A fitted model's guesses.

a-Al-Hf-Si-O (cation ratio Al:Hf:Si = 49:28:23) by ML-r2SCAN with HSE06's shift (remark: a learned potential made the glass; this method failed a lab check) -> predicted optical band gap (Tauc) 6.00 eV
amorphous Hf56Al44 oxynitride with 19% N by ML-r2SCAN with HSE06's shift (remark: a learned potential made the glass; this method failed a lab check) -> predicted optical band gap (Tauc) 4.26 eV